Estimates for ideal, clean interfaces

We ran surrogate r2SCAN+rVV10 on a BiSe2(100)/Sb2Se3(100) stack and found that its interfacial work of separation is 0.45 J m-2.
When Cmcm BaZnOS(001) on F-43m GaSb(100) is calculated with surrogate r2SCAN+rVV10, the interfacial work of separation is 0.59 J m-2.
We ran surrogate r2SCAN+rVV10 on a Pt(110)/hexagonal NbN(10-10) stack and found that its interfacial work of separation is 3.08 J m-2.
We ran surrogate r2SCAN+rVV10 on a Ge(110)/SiSe2(100) stack and found that its interfacial work of separation is 0.22 J m-2.
When a FePd(001)/Ni2B(110) stack is calculated with surrogate r2SCAN+rVV10, the interfacial work of separation is 4.84 J m-2.
When a CoF2(100)/RuSi(100) stack is calculated with surrogate r2SCAN+rVV10, the interfacial work of separation is 0.86 J m-2.
We ran surrogate r2SCAN+rVV10 on a PdSi(101)/TiSi(001) stack and found that its interfacial work of separation is 2.47 J m-2.
We ran surrogate r2SCAN+rVV10 on a LaTe(100)/SiO2(001) [I-42d] stack (remark: this method failed a lab check: work of separation) and found that its interfacial work of separation is 1.69 J m-2.
When R-3m Pt3Te4(0001) on P42/mnm TiO2(101) is calculated with surrogate r2SCAN+rVV10 (remark: this method failed a lab check: work of separation), the interfacial work of separation is 0.35 J m-2.
We ran surrogate r2SCAN+rVV10 on P-3m1 Ni2In3(10-10) on Pm-3m YPt3(111) and found that its interfacial work of separation is 2.77 J m-2.
We ran surrogate r2SCAN+rVV10 on a Si2N2O(110)/SrCaGe(001) stack and found that its interfacial work of separation is 1.66 J m-2.
We ran surrogate r2SCAN+rVV10 on a NbPd3(112)/Tm(10-10) stack and found that its interfacial work of separation is 3.58 J m-2.
We ran surrogate r2SCAN+rVV10 on a LaGa2(0001)/Pd2B(101) stack and found that its interfacial work of separation is 2.96 J m-2.
When a ScAl3(100)/Al(111) stack is calculated with surrogate r2SCAN+rVV10, the interfacial work of separation is 1.97 J m-2.
When a ZrN(100)/Rh(110) stack is calculated with surrogate r2SCAN+rVV10, the interfacial work of separation is 3.47 J m-2.
We ran surrogate r2SCAN+rVV10 on an Y2BiO2(001)/hexagonal NbN(10-10) stack and found that its interfacial work of separation is 2.87 J m-2.